Estimated by a model fitted to DFT

* monoclinic HfO2, Al on the Hf sublattice adjacent to Li substituting for Hf: surrogate HSE06 binding energy of the pair in charge state -2 0.87 eV